Rough figures, taken from calculations and perturbed at random

Task: estimate the approximate HSE06 hybrid DFT result for a substitutional Al impurity at the Si site adjacent to a substitutional Al impurity at the Si site (Al(Si)–Al(Si)) in 3C-SiC.
Answer: charge-state transition level (2-/-) referenced to the VBM 1.3 eV

Q: What does approximate HSE06 hybrid DFT give for F on O's site next to interstitial H in HfO2 [Pca21]?
A: The charge-state transition level (2-/0) referenced to the VBM is 5.44 eV.

Task: estimate the approximate HSE06 hybrid DFT result for interstitial Cu in α-Al2O3 [R-3c] (remark: the host may rearrange around Cu_i(-1)).
Answer: charge-state transition level (-/+) referenced to the VBM 7.57 eV

Task: estimate the approximate HSE06 hybrid DFT result for a H interstitial defect adjacent to a substitutional La impurity at the Zr site (H(i)–La(Zr)) in monoclinic ZrO2.
Answer: charge-state transition level (2-/0) referenced to the VBM 4.16 eV

Q: What does approximate HSE06 hybrid DFT give for a substitutional Ga impurity at the Si site (Ga(Si)) in α-quartz SiO2 [P3221, #154]?
A: The charge-state transition level (0/+) referenced to the VBM is -0.29 eV.